Estimated by a model fitted to DFT

P42/mnm MgF2(100) on R-3m Ba2PCl(10-14) | ML-estimated r2SCAN+rVV10 | work of interfacial separation: 0.68 J m-2
monoclinic Ba2Bi2O5 (100) with an orthorhombic CaAg (010) overlayer | ML-estimated r2SCAN+rVV10 (remark: this method failed a lab check: work of separation) | work of interfacial separation: 1.15 J m-2
cubic Laves phase YNi2 (100) with a tetragonal YB4 (001) overlayer | ML-estimated r2SCAN+rVV10 | work of interfacial separation: 4.71 J m-2
Ama2 Sr2SnS4(100) on R-3c NdAlO3(11-20) | ML-estimated r2SCAN+rVV10 | work of interfacial separation: 0.64 J m-2